These notes report only estimates from a machine-learned model of what the named methods would give, not calculations or measurements. Some random noise has been added.

Property: incremental binding energy (separate cluster and interstitial minus the combined complex, all neutral); system: an interstitial Fe atom bound to a vacancy decorated with two Ga on adjacent substitutional sites in diamond cubic Si; ML-predicted HSE value: 1.9 eV.
Applied to a layer of Ta(110) on a substrate of In$_{2}$O$_{3}$(110) (bixbyite structure) with 1.4e15 atoms/cm² of H sandwiched between them (remark: not checked against measurements), ML-predicted r²SCAN gives the relaxed work of adhesion as about 1.4 J/m².
Within the ML-predicted HSE approximation, the neutral-interstitial binding energy for interstitial Co added to a dopant-vacancy complex of composition SnV in α-Ge takes the value about 3.2 eV.
ML-predicted HSE | the Ag–Al complex (Ag_Ge–Al_i) in zinc-blende SiGe (ordered mixed crystal) | binding energy E_b (neutral defects, isolated defects minus complex) | about 3.03 eV
The ML-predicted HSE result for the binding energy (positive if they attract) (between neutral defects) of a nearest-neighbor B_i–Na_N pair in sinoite (disilicon dinitride oxide) is 6.11 eV.
The ML-predicted r2SCAN+rVV10 relaxed film-substrate work of separation for Au(111) deposited over an amount of Cl equivalent to 0.92 ML on La$_{2}$O$_{3}$(0001) (A-type sesquioxide type) (remark: this method failed a lab check: a work of adhesion's change between two substrates) is 1.2 J/m².
Estimated pairing energy (neutral pair from neutral constituents, positive means attraction) for Si-site Fe paired with Si-site Fe (Fe$_{Si}$–Fe$_{Si}$) in zinc blende SiGe (ordered alloy) (ML-predicted HSE): 0.14 eV.
Density functional theory with ML-predicted r²SCAN puts the work of separation (relaxed separated slabs minus the joined interface, per unit area, with the impurity on its preferred side) for Ni(001) on TiO$_{2}$(110) (rutile structure) with a sheet density of 1.3e15 O atoms per cm² trapped beneath the film (remark: not checked against measurements) at about 0.3 J/m².
The pair binding energy (positive if bound) for neutral defects obtained with ML-predicted HSE for Nb on Si's site next to interstitial Cr in diamond cubic Si (Fd-3m) is about 1.5 eV.
For the defect binding energy (pair and separate parts all uncharged, positive means bound) of an extra Cr atom on the monolayer adjacent to Ga on the Mo sublattice in MoSe$_{2}$ monolayer, ML-predicted HSE yields 3.4 eV.
We report the ML-predicted HSE binding energy (positive if they attract) (between neutral defects) for the Hf–Sb complex (Hf_Y–Sb_O) in C-type yttrium(III) oxide as 2.4 eV.
For an interstitial S atom sitting between the Al (fcc) film and the Si(110) surface (remark: an idealized interface), the segregation energy (minimum dopant energy over interface sites minus its energy within the semiconductor) expected from ML-predicted r²SCAN is -3.8 eV.
For the work of separation of TiAl(101) bonded to HfO$_{2}$(001) (tetragonal zirconia structure) with S impurities at 9.2e14 cm⁻² in between (remark: not checked against measurements), ML-predicted r²SCAN yields 0.8 J/m².
We consider In-site Si adjacent to an In vacancy (Si_In–V_In) in monoclinic GaInO4Zn (P2/m, chemically ordered alloy), for which the ML-predicted HSE pair binding energy (energy cost of separating the pair) for neutral defects is 2.65 eV.
As for P on Si's site next to W on Si's site in diamond cubic Si (Fd-3m), the complex binding energy for neutral defects (positive means attraction) with ML-predicted HSE comes out at 1.67 eV.
As for the Ru(La)–Ag(La) complex in hexagonal lanthanum sesquioxide, the binding energy (positive if they attract) (between neutral defects) with ML-predicted HSE comes out at 0.0 eV.
When C on O's site next to interstitial F in cubic Y2O3 (Ia-3) is treated with ML-predicted HSE, the E_bind for neutral pair from neutral constituents (energy released on pairing) is 0.98 eV.
The table lists the ML-predicted r²SCAN relaxed work of separation (impurity left on the energetically preferred surface) for an interface holding Cl at a coverage of 0.23 ML between V(110) and NiSi$_{2}$(110) (fluorite type) (remark: not checked against measurements) as 1.1 J/m².
